Compound & Space group & Case & Functional & Remark & Result \\
\hline
Li$_2$SrCo$_3$F$_{12}$ & C2/m & - & ML-HSE06 & - & estimated band gap 1.47 eV \\
BAs(001) contacted by NbH$_2$ & - & - & ML-r2SCAN with HSE06 band edges & this method failed a lab check & Schottky barrier to the conduction band 1.19 eV \\
SrCa$_2$O$_3$ & P-3m1 & point defect H$_\text{i}$ & an ML model of the study of a defect (r2SCAN, against HSE06's band edges) & further charges may be stable & ΔE$_f$ of the defect at midgap under optimal growth conditions for its formation 1.26 eV \\
Zr$_3$V$_3$Cu$_{11}$ & P-1 & - & ML-r²SCAN & - & E$_f$ -0.07 eV/atom \\
a-Ga$_{0.55}$Si$_{0.23}$Al$_{0.22}$O$_{1.615}$ & - & - & ML-r2SCAN+rVV10 & a learned potential made the glass & dens. 3.98 g/cm³ \\
Ir(001) on NaF(110) (rock salt structure) & - & - & ML-r2SCAN+rVV10 with HSE06 band edges & - & Schottky barrier to the conduction band 3.98 eV \\
Ga$_2$(CN$_2$)$_3$ & R-3c & point defect Ni$_\text{Ga}$ & ML-DD-RSH-CAM & further charges may be stable & (0/-) thermodynamic transition level above the valence band edge 1.17 eV \\
crystalline ZnSiN$_2$ on an a-HfO$_2$ substrate, with 2 interfacial O atoms per nm² & - & - & ML-r²SCAN & a learned potential made the glass; this method failed a lab check & gate electrode EWF 4.37 eV \\
Bi$_3$BrKr$_3$F$_{24}$ & P2$_1$/c & point defect S$_\text{F}$ & ML-HSE06 & further charges may be stable & (+/0) thermodynamic transition level above the valence band edge 2.30 eV \\
Mg32TeSe25S6 & P3m1 & (11-20) surface & an ML model of the study of adsorption in HSE06+D4 (starting from r2SCAN's structures) & - & energy change on hydrogen adsorption using the HSE06 hybrid functional with Grimme's D4 dispersion 1.44 eV \\
VCoB3 & Cmcm & - & ML-r²SCAN & - & unscreened plasma frequency 3.45 eV \\
BaRhF$_5$ & C2/c & (100)-oriented surface & ML-r²SCAN & - & E$_{vac}$ − E$_{VBM}$ 5.91 eV \\
CoNiGe$_4$IrPd & P4/nmm & - & ML-r²SCAN & - & shear elastic modulus 64 GPa \\
Cmcm TlI(010) on P3221 SiO2(10-11), fit 4 & - & - & ML-r2SCAN+rVV10 with HSE06 band edges & - & valence band discontinuity ΔE$_v$ (positive if higher in TlI) 3.57 eV \\
YHo & Pm-3m & (111) surface & ML-r²SCAN & - & workfunction 3.13 eV \\
a-Ge$_{0.2}$Sb$_{0.06}$S$_{0.74}$ & - & - & an ML model of a learned potential & - & dens. 2.55 g/cm³ \\